Machine-learning estimates, not calculations

ML-estimated r2SCAN+rVV10 gives a film of tetragonal CoGa$_{3}$ (001) on tetragonal PbF$_{4}$ (001) (remark: this method failed a lab check: work of separation) a work per unit area to separate the interface into two free surfaces of 6 J/m2.
ML-estimated r2SCAN+rVV10 gives P63mc BeO(10-10) on Fm-3m CaSe(100) a work per unit area to separate the interface into two free surfaces of 1.1 J/m2.
ML-estimated r2SCAN+rVV10 gives a film of tetragonal Bi$_{2}$O$_{2}$Te (101) on TiO$_{2}$ (110) (P4$_{2}$/mnm) a work per unit area to separate the interface into two free surfaces of 0.5 J/m2.
ML-estimated r2SCAN+rVV10 predicts that the TaSi$_{2}$ (10−11)/Nb (110) interface (remark: this method has passed no lab check, and failed one on pairs that react) has a reversible work per unit area to separate the interface into two free surfaces of 4 J/m2.
ML-estimated r2SCAN+rVV10 predicts that a film of hcp Os (10-10) on hexagonal Sr (0001) has a work per unit area to separate the interface into two free surfaces of 2.8 J/m2.
ML-estimated r2SCAN+rVV10 gives a film of hexagonal WC (10-10) on tetragonal HgCdTe$_{2}$ (001) [zincblende (100)] (remark: this method failed a lab check: work of separation) a work per unit area to separate the interface into two free surfaces of 0.5 J/m2.
ML-estimated r2SCAN+rVV10 gives I-42d AgAlS2(110) on Pnma Ca2Sn(001) a work per unit area to separate the interface into two free surfaces of 1.2 J/m2.
ML-estimated r2SCAN+rVV10 gives a film of orthorhombic InPO$_{4}$ (011) on orthorhombic BaCO$_{3}$ (101) a work per unit area to separate the interface into two free surfaces of 1.3 J/m2.
ML-estimated r2SCAN+rVV10 predicts that Fddd TiGe2(111) on I41/amd Sn(100) has a work per unit area to separate the interface into two free surfaces of 1.1 J/m2.
ML-estimated r2SCAN+rVV10 gives P4/nmm BaHCl(101) on Fm-3m RbH(100) a work per unit area to separate the interface into two free surfaces of 0.3 J/m2.
ML-estimated r2SCAN+rVV10 predicts that Fm-3m Co2FeAl(111) on P63/mmc TiSe(10-10) has a work per unit area to separate the interface into two free surfaces of 3 J/m2.
ML-estimated r2SCAN+rVV10 predicts that R-3c LaCuO3(10-14) on Fm-3m Cu(110) has a work per unit area to separate the interface into two free surfaces of 2.3 J/m2.
ML-estimated r2SCAN+rVV10 predicts that Fm-3m Rh(100) on Pbam Ru5Si3(010) has a work per unit area to separate the interface into two free surfaces of 5.1 J/m2.
ML-estimated r2SCAN+rVV10 gives a film of MoSi2-type TaNi$_{2}$ (001) on orthorhombic antiperovskite Sr$_{3}$SiO (010) (remark: this method failed a lab check: work of separation) a work per unit area to separate the interface into two free surfaces of 1.7 J/m2.
ML-estimated r2SCAN+rVV10 gives a film of cubic CdTe (110) on cubic CdS (110) a work per unit area to separate the interface into two free surfaces of 0.3 J/m2.
ML-estimated r2SCAN+rVV10 predicts that P6/mmm YSi2(11-20) on I-42d CuGaSe2(101) (remark: this method failed a lab check: work of separation) has a work per unit area to separate the interface into two free surfaces of 0.9 J/m2.
ML-estimated r2SCAN+rVV10 predicts that a film of cubic YPd$_{3}$ (100) on tetragonal Bi$_{2}$O$_{2}$Se (103) (remark: this method failed a lab check: work of separation) has a work per unit area to separate the interface into two free surfaces of 2.1 J/m2.
ML-estimated r2SCAN+rVV10 predicts that Fm-3m CoSi2(111) on Fd-3m ZrW2(111) has a work per unit area to separate the interface into two free surfaces of 4.7 J/m2.
ML-estimated r2SCAN+rVV10 predicts that Pnma SrHfO3(010) on Pm-3m KZnF3(110) has a work per unit area to separate the interface into two free surfaces of 1 J/m2.
ML-estimated r2SCAN+rVV10 gives a film of tetragonal TiAl (110) on bcc Li (110) a work per unit area to separate the interface into two free surfaces of 1.8 J/m2.
ML-estimated r2SCAN+rVV10 gives a film of cubic CdTe (100) on tetragonal Sr$_{4}$As$_{2}$O (001) a work per unit area to separate the interface into two free surfaces of 0.8 J/m2.
ML-estimated r2SCAN+rVV10 predicts that the CoSi (110)/Fe (110) interface (remark: this method has passed no lab check, and failed one on pairs that react) has a reversible work per unit area to separate the interface into two free surfaces of 3.6 J/m2.
ML-estimated r2SCAN+rVV10 gives a film of CaCu5-type YCo$_{5}$ (11-21) on hexagonal LiPd (10-11) a work per unit area to separate the interface into two free surfaces of 3.1 J/m2.
ML-estimated r2SCAN+rVV10 predicts that a film of trigonal PtSe$_{2}$ (0001) on trigonal Ni$_{2}$In$_{3}$ (0001) has a work per unit area to separate the interface into two free surfaces of 0.8 J/m2.